Compound	Symmetry	System	Theory	Remark	Result
ZrSnS3	Pnma	nitrogen atom occupying a sulfur lattice site (NS)	ML-r2SCAN+rVV10 with HSE06 band edges	further charges may be stable	acceptor level (0/1-) above Ev 0.0 eV
ML gallium selenide on a palladium(100) electrode	-	-	ML-r2SCAN+rVV10 with HSE06 band edges	this method failed a lab check	barrier height ΦBn 1.2 eV
ruthenium disulfide (100)/cubic strontium zirconate (100) heterointerface	-	-	ML-r2SCAN+rVV10 with HSE06 band edges	-	valence band offset of RuS2 with respect to SrZrO3 0.2 eV
TiGeO4	Cm	N on O's site, in the growth that favours it most	ML-r2SCAN with HSE06 band edges	further charges may be stable	E_form (EF at midgap) 2.8 eV
In4Pt5S9	I-4m2	-	ML-DFT-r2SCAN	-	electron-phonon resistivity at 300 K 67 μΩ cm
Ba6In3Bi5O21	P21	-	ML-DFT-r2SCAN	-	K0 117 GPa
SrSnS3	Pnma	tin-on-sulfur antisite defect (SnS)	ML-DD-RSH-CAM	further charges may be stable	acceptor level (0/1-) above Ev 1.6 eV
amorphous Zr0.9Si0.1O2 on SiGe	-	-	ML-r2SCAN with hybrid band edges	a learned potential made the glass; this method failed a lab check	conduction band offset of Zr0.9Si0.1O2 with respect to SiGe 1.6 eV
Cu2Au6Al	C2/m	-	ML-DFT-r2SCAN	-	intraband plasma frequency 7.1 eV
BaCaB8H2O15	I-4	-	ML-r2SCAN+D4	-	static k value 8
P63/mmc PtSb(10-11) on C2/c Li3TaO4(001)	-	-	ML-r2SCAN+rVV10 with HSE06 band edges	this method failed a lab check	barrier height ΦBn 2.6 eV
chromium(110) on top of magnesium oxide (001)	-	-	ML-r2SCAN+rVV10 with HSE06 band edges	-	barrier height ΦBn 2.9 eV
tungsten diselenide (0001)/Ca4Sb2O(001) heterointerface	-	-	ML-r2SCAN+rVV10 with HSE06 band edges	-	valence band offset of WSe2 with respect to Ca4Sb2O -0.9 eV
ZnScO3	P21/c	-	ML-r2SCAN+U and HSE06	-	ion-clamped dielectric constant 4.4
melt-quenched amorphous TeO2–ZnO–Ga2O3 (61.5 mol% TeO2, 34.4 mol% ZnO, 4.2 mol% Ga2O3)	-	-	ML-r2SCAN+rVV10	a learned potential made the glass	material density 5.5 g/cc
AlUO4 (111) surface	Pbcn	-	ML-DFT-r2SCAN	-	ionization energy 5.1 eV
silver tantalate/Pb0.5Sr0.5TiO3 heterojunction grown on SrTiO3(001)	-	-	an ML model of a dielectric-dependent hybrid + spin-orbit coupling	this method failed a lab check	valence band offset of AgTaO3 with respect to Sr0.5Pb0.5TiO3 -0.5 eV
wurtzite-derived Zn3MoN4	-	nitrogen vacancy (VN)	ML-r2SCAN with HSE06 band edges	further charges may be stable	donor level (1+/0) above Ev 2.3 eV
Y2InB2	Cmmm	-	ML-DFT-r2SCAN	-	ΔEf -0.6 eV atom⁻¹
SiO2/HfO2 (amorphous, oxide dipole layer with Lu/Mo = 75/25)	-	-	ML-DFT-r2SCAN	a learned potential made the glass; this method failed a lab check; the HfO2 is largely crystalline	Vth shift -0.15 V
USeO6	P21/c	-	ML-DFT-HSE06	-	predicted bandgap 4.4 eV
amorphous Nb11Ge10Te38Se41	-	-	ML-r2SCAN with HSE06's shift	a learned potential made the glass; this method failed a lab check	predicted Tauc band gap 0.9 eV
HfPt3As4	P21/m	Hf_Pt–Pt_Hf double antisite, charge: 0	ML-DFT-r2SCAN	-	formation energy of a pair of neighbouring anti-site defects 1.7 eV
ML zirconium trisulfide on a graphite electrode	-	-	ML-r2SCAN+rVV10	-	unrelaxed work of separation W_sep 0.3 J m⁻²
Fr2Pd3Se4	Fmmm	-	ML-DFT-r2SCAN	-	K0 20 GPa
Bi2O2(SO3)	Pnma	-	ML-r2SCAN+D4	-	predicted bandgap 3.1 eV
LiCaZnAlO4 (100) surface	I-4	from the bulk band edges	ML-DFT-r2SCAN	-	ionization energy 6.9 eV
CrIr2Ag	P63/mmc	-	ML-DFT-PBEsol	-	electron-phonon resistivity at 300 K 22 μΩ cm
amorphous In53Al21Ga15Sn11 oxide	-	-	ML-r2SCAN+rVV10	a learned potential made the glass	E 117 GPa
Y8MnIn3	P63mc	-	ML-DFT-r2SCAN	-	ΔEf -0.4 eV atom⁻¹
Sr5Sb3F	I4/mcm	F migration by the vacancy mechanism, charge: -1, path: the easiest	ML-r2SCAN+rVV10 on a learned potential's paths	-	migration barrier Em 2.2 eV
Re on O-terminated diamond(001)	-	-	ML-DFT-r2SCAN	-	interfacial energy -0.4 J m⁻²